Estimates from a network trained on simulations for known or invented materials (not first-principles results):

Calculations on Ca3GaS4Cl (space group Pnma) with ML-r2SCAN+rVV10 yield a modulus of rigidity (G) of 27.1 GPa.